Machine-learning estimates, not calculations

crystal & space group & case & functional & remark & result \\
\hline
rutile SnO2 & P42/mnm & Ca on the Sn sublattice directly beside one Al atom in place of a host Sn atom & estimated HSE06 & - & binding energy for E_F pinned at mid-gap 0.1 eV \\
cubic diamond (C) & - & H_i defect and the Fe_i defect side by side & ML-estimated HSE06 & - & binding energy (positive if they attract) (Fe_i(0) + H_i(0) → Fe_i–H_i(0)) 2.69 eV \\
monoclinic HfO2 & - & As occupying one Hf site in the first coordination shell of an interstitial F atom & ML-estimated HSE06 & - & complex binding energy, As_Hf(+1) + F_i(+1) → As_Hf–F_i(+2) 0.08 eV \\
zinc-blende GaAs & - & Se at a site normally held by As and a single Cl atom replacing As side by side & ML-estimated HSE06 & - & binding energy (positive if they attract) (Cl_As(0) + Se_As(+1) → Cl_As–Se_As(+1)) 0.31 eV \\
3C-SiC & - & interstitial H atom directly beside one Cl atom in place of a host C atom & estimated HSE06 & - & charge-neutral pair binding energy 2.45 eV \\
GaSb & - & Hf_Ga–V_Ga pair, q = 0, zinc-blende & surrogate HSE06 & - & migration barrier 1.91 eV \\
zinc-blende GaP & F-43m & Mg on Ga's site next to a vacancy of P & surrogate HSE06 & - & binding energy of the -1 complex 0.8 eV \\
monoclinic ZrO2 & P21/c & Hf on Zr's site next to S on O's site & surrogate HSE06 & - & neutral binding energy -0.03 eV \\
α-Al2O3 & R-3c & P_Al substitution next to a missing O atom & ML-estimated HSE06 & shallow levels aren't counted & -1/-2 level relative to the VBM 5.95 eV \\
HfZrO4 & Pc & Cd on Hf's site next to Ga on Hf's site, an ordered alloy & surrogate HSE06 & - & neutral binding energy 0.83 eV \\
diamond cubic Si & Fd-3m, No. 227 & cobalt in an interstitial position neighboring vanadium in an interstitial position & estimated HSE06 hybrid DFT & shallow levels aren't counted & donor ionization energy (+/0) 0.39 eV \\
argutite (GeO2) & - & first-neighbour pair formed by interstitial Mn and the Se-on-O substitution & ML-estimated HSE06 & shallow levels aren't counted & +4/+3 transition level relative to the CBM (downward) 3.31 eV \\